Surrogate-model predictions

ruthenium aluminide (110) on top of divanadium carbide (010); ML-predicted r²SCAN+rVV10; interface separation energy 4.51 J m-2
Pm-3m NdCd(110) on P-6m2 ZrTe(10-10); ML-predicted r²SCAN+rVV10; interface separation energy 1.24 J m-2
Fd-3m C(111) on Fm-3m Xe(100); ML-predicted r²SCAN+rVV10; interface separation energy 0.31 J m-2
silicon carbide (110) (F$\bar{4}$3m) on top of tantalum pentoxide (100); ML-predicted r²SCAN+rVV10; interface separation energy 1.88 J m-2